These calculated values have been blurred a little, so none is exact

diamond-cubic Ge (space group Fd-3m), C on Ge's site next to a vacancy of Ge / approximate HSE06 (remark: at or just beyond a band edge in HSE06) / (3-/4-) thermodynamic transition level above the valence band edge 0.63 eV
IGZO (space group P2/m), N_O–F_O complex, an ordered alloy / approximate HSE06 / (+/0) thermodynamic transition level above the valence band edge 1.08 eV